{"compound": "Ta3Nb3As2", "space_group": "Pmm2", "method": "ML-r²SCAN", "elastic constant C44 [GPa]": 92.7}
{"compound": "Ca2Co3RuGe4", "space_group": "P-4m2, No. 115", "method": "ML-r²SCAN", "elastic constant C44 [GPa]": 66.7}
{"compound": "MgAu3", "space_group": "Pmmn, No. 59", "method": "ML-r²SCAN", "elastic constant C44 [GPa]": 32.7}
{"compound": "KLaSiSe4", "space_group": "P21, No. 4", "method": "ML-r²SCAN+rVV10 and r²SCAN", "elastic constant C44 [GPa]": 10.9}
{"compound": "Ti2MnSi3", "space_group": "P63/mmc", "method": "ML-r²SCAN", "elastic constant C44 [GPa]": 112.1}
{"compound": "Hf2Mo", "space_group": "I4/mmm, No. 139", "method": "ML-r²SCAN", "elastic constant C44 [GPa]": 41.1}
{"compound": "Ti3BiTe", "space_group": "P21/m, No. 11", "method": "ML-r²SCAN", "elastic constant C44 [GPa]": 46.6}
{"compound": "La6Ir2PdHf3", "space_group": "C2/m, No. 12", "method": "ML-r²SCAN", "elastic constant C44 [GPa]": 22.4}
{"compound": "Mg2AgHf", "space_group": "P4/mmm, No. 123", "method": "ML-r²SCAN", "elastic constant C44 [GPa]": 62.3}
{"compound": "Zr2Ir5", "space_group": "P4/mbm", "method": "ML-r²SCAN", "elastic constant C44 [GPa]": 181.8}
{"compound": "Ir4NbN5", "space_group": "C2/m, No. 12", "method": "ML-r²SCAN", "elastic constant C44 [GPa]": 118.2}
{"compound": "HfFe4Ge2", "space_group": "P42/mnm", "method": "ML-r²SCAN", "elastic constant C44 [GPa]": 59.1}
{"compound": "Ag2CdSiSeS3", "space_group": "Cm, No. 8", "method": "ML-r²SCAN", "elastic constant C44 [GPa]": 19.9}
{"compound": "SrLaSc4Re2Sb2", "space_group": "P4/nmm, No. 129", "method": "ML-r²SCAN", "elastic constant C44 [GPa]": 35.9}
{"compound": "Ba6Ga6B5Ir4Au9", "space_group": "P4mm, No. 99", "method": "ML-r²SCAN", "elastic constant C44 [GPa]": 24.6}
{"compound": "Ca2RhCu3Ni4", "space_group": "P-3m1, No. 164", "method": "ML-r²SCAN", "elastic constant C44 [GPa]": 42.4}